Machine-learning estimates, not calculations

[surrogate HSE06] ZB InP, complex of Sr at a site normally held by In and a single O interstitial at nearest-neighbour separation (remark: shallow levels aren't counted): thermodynamic charge transition level (+1/-1) from the valence band = 0.21 eV